Estimates from a network trained on simulations for known or invented materials (not first-principles results).

ML-r²SCAN+rVV10 predicts that Al2Se2Te in C2/m has a highest zone-center longitudinal optical phonon frequency of 430 cm^-1.
ML-r²SCAN+rVV10 gives PaBr5 in C2/c a highest zone-center longitudinal optical phonon frequency of 247 cm^-1.
ML-r²SCAN+U+rVV10 gives tetragonal Na3MnBr5 in I4/mcm a highest zone-center longitudinal optical phonon frequency of 261 cm^-1.
ML-r²SCAN+U predicts that monoclinic Ta2VO7 in C2 has a highest zone-center longitudinal optical phonon frequency of 950 cm^-1.
ML-r²SCAN predicts that tetragonal PrBi2O4Br in P4/mmm has a highest zone-center longitudinal optical phonon frequency of 529 cm^-1.
ML-r²SCAN+U predicts that Co(YF4)F in C2/c has a highest zone-center longitudinal optical phonon frequency of 611 cm^-1.
ML-r²SCAN predicts that rhombohedral CaMgSn2N4 in R-3m has a highest zone-center longitudinal optical phonon frequency of 650 cm^-1.
ML-r²SCAN+rVV10 gives monoclinic GaSbSe in Cm a highest zone-center longitudinal optical phonon frequency of 268 cm^-1.
ML-r²SCAN+U gives NaLi6TaO6 in R-3m a highest zone-center longitudinal optical phonon frequency of 794 cm^-1.
ML-r²SCAN gives monoclinic La6Ga11NbO28 in C2 a highest zone-center longitudinal optical phonon frequency of 801 cm^-1.
ML-r²SCAN+U predicts that tetragonal Sr3MnTiO7 in I4mm has a highest zone-center longitudinal optical phonon frequency of 796 cm^-1.
ML-r²SCAN+U predicts that monoclinic Li2CaPuMoBr10 in C2/c has a highest zone-center longitudinal optical phonon frequency of 301 cm^-1.